Estimates, from a fitted model

# ML-estimated forbidden gap [electronvolts]; ML-estimated heat of formation [eV/at.]
Cu1.7425Ni0.3075Mn0.98Sn0.99O4, 1.80 -1.45
Sr3Ta5PS14, 1.10 -1.44
Ir2 Li2 S6 Si1, 1.74 -0.85
Hf₀.₄Ti₀.₆S₃, 1.33 -1.37
BaZr₀.₄₅Fe₀.₅₅O₃, 1.44 -2.90
Mg1 Mn1 O6 Y2, 2.47 -3.21
Nb₂Tl₃Cu₀.₈Ag₀.₂Se₁₂ (P2₁/c, No. 14), 0.81 -0.48
In₁.₇₃Cu₀.₂₇Se₂.₀₅, 1.07 -0.55